# ML estimates for real and hypothetical materials (not calculations)

Cs2LiAl3H12 (R-3m) by ML-r2SCAN => distance to the next conduction band 1.07 eV
Ho1 Te2 Tl1 (R-3m, #166) by ML-HSE06 => birefringence 0.096
As4 Ca1 Zn5 (P-3m1, #164) by ML-r2SCAN shifted to the HSE06 gap => birefringence at long wavelengths 0.110
Na(110) on Hf-ended SrHfO3(101) (orthorhombic perovskite structure) by ML-r2SCAN+rVV10 (remark: this method failed a lab check) => work of adhesion (at most twice the metal's surface energy) 0.55 J/m²
Ba1 Cu2 Fe1 Se4 (I-42m, #121) by ML-r2SCAN and PBEsol+U => elastic constant (C66) 22.6 GPa
Cu2SiSe3 (Cc), (13-3) surface, from the bulk band edges by ML-r2SCAN => electron affinity 4.41 eV
Ag1 Pd6 Zr1 (P4/mmm, #123) by ML-r2SCAN => elastic constant (C33) 206 GPa
Ga1 Ge1 Pd2 Sr1 (P4/nmm, #129) by ML-r2SCAN => interband ε2 (5 eV) 5.55